This document contains no calculations or measurements, only machine-learned estimates of what each named method would give. Some random noise has been added.

For C on a host lattice site at the interface that Ge(001) forms with amorphous SiO2 (remark: an idealized interface; a learned potential made the glass), we find the estimated r2SCAN meta-GGA solute segregation energy (energy with the dopant at its preferred interface site less that with it in the semiconductor) to be about -0.3 eV.
Estimated segregation energy (negative when the best interface site is more stable than a site inside the semiconductor) for a single Cu interstitial at an interface site in the CoSi/SiGe(001) stack (remark: an idealized interface) (estimated r2SCAN meta-GGA): -2.4 eV.
In estimated r2SCAN meta-GGA, the segregation energy (energy change on moving the dopant from inside the semiconductor to its most stable interface site) associated with interstitial Ti where amorphous Hf2La2O7 meets Si(001) (remark: an idealized interface; a learned potential made the glass) is about -1.6 eV.
The estimated r2SCAN meta-GGA result for the segregation energy (best interface site versus semiconductor bulk, negative values favour pile-up) of ScCo (relaxed from COD 1523971) on Si(110) with the Zn interstitial at the interface (remark: an idealized interface) is -2.28 eV.
We report the estimated r2SCAN meta-GGA segregation energy per dopant atom for an interface between WGe2 and Si(001) containing the Pt interstitial (remark: an idealized interface) as about -1.69 eV.
For Se on a host lattice site placed at the amorphous Si0.6Ca0.4O1.16N0.29-on-SiGe(001) interface (remark: an idealized interface; a learned potential made the glass), the estimated r2SCAN meta-GGA solute segregation energy (energy with the dopant at its preferred interface site less that with it in the semiconductor) is -1.31 eV.
Evaluating the segregation energy (final minus initial energy as the dopant leaves the semiconductor interior for the best interface site) for one O atom in an interstitial position at an interface site in the YB2 (relaxed from COD 1510853)/Si(001) stack (remark: an idealized interface) with estimated r2SCAN meta-GGA gives about -1.5 eV.
